As2TiPd9 (P4/mmm) / ML-DFT-r2SCAN / estimated band gap: 0.00 eV